{"formula": "amorphous La70W17Ge7In6 oxide", "xc": "ML-r2SCAN", "remark": "a learned potential made the glass", "DC dielectric constant": 21.6}
{"formula": "(SrO)0.842(Al2O3)0.077(GeO2)0.066(P2O5)0.016 glass", "xc": "ML-r2SCAN", "remark": "a learned potential made the glass", "DC dielectric constant": 12.7}
{"formula": "Ti58P32N10 glass (ρ = 2.736 g/cm³)", "xc": "ML-r2SCAN", "remark": "a learned potential made the glass", "DC dielectric constant": 18.0}
{"formula": "amorphous Zn57Sn43 oxynitride with 27% N", "xc": "ML-r2SCAN", "remark": "a learned potential made the glass", "DC dielectric constant": 16.6}
{"formula": "amorphous Al54Ti25Zr12Hf9 oxide", "xc": "ML-r2SCAN", "remark": "a learned potential made the glass", "DC dielectric constant": 15.5}
{"formula": "amorphous Ga42Sn38Si20 oxide", "xc": "ML-r2SCAN", "remark": "a learned potential made the glass", "DC dielectric constant": 10.9}
{"formula": "a-HfO2-ZrO2-Al2O3-SiO2 (42.3 mol% ZrO2, 7.4 mol% SiO2 and 5.8 mol% Al2O3, balance HfO2)", "xc": "ML-r2SCAN", "remark": "a learned potential made the glass", "DC dielectric constant": 18.5}
{"formula": "amorphous B41Si37Rh15K7 oxide", "xc": "ML-r2SCAN", "remark": "a learned potential made the glass", "DC dielectric constant": 4.92}
{"formula": "(GeO2)0.549(ZrO2)0.309(K2O)0.12(Ta2O5)0.023 glass", "xc": "ML-r2SCAN", "remark": "a learned potential made the glass", "DC dielectric constant": 10.4}
{"formula": "(SiO2)0.919(B2O3)0.081 glass", "xc": "ML-r2SCAN", "remark": "a learned potential made the glass", "DC dielectric constant": 3.69}
{"formula": "(SiO2)0.535(ZrO2)0.246(TiO2)0.15(P2O5)0.07 glass", "xc": "ML-r2SCAN", "remark": "a learned potential made the glass", "DC dielectric constant": 7.6}
{"formula": "(MgO)0.529(SiO2)0.322(Ga2O3)0.149 glass", "xc": "ML-r2SCAN", "remark": "a learned potential made the glass", "DC dielectric constant": 8.6}
{"formula": "Hf0.5La0.41Al0.09O1.43N0.214 glass", "xc": "ML-r2SCAN", "remark": "a learned potential made the glass", "DC dielectric constant": 21.8}
{"formula": "amorphous Ba58Zn42 oxide", "xc": "ML-r2SCAN", "remark": "a learned potential made the glass", "DC dielectric constant": 15.7}
{"formula": "Y0.65B0.35O0.543N0.638 glass", "xc": "ML-r2SCAN", "remark": "a learned potential made the glass", "DC dielectric constant": 17.1}
{"formula": "Si42Te58 glass", "xc": "ML-r2SCAN", "remark": "a learned potential made the glass", "DC dielectric constant": 10.9}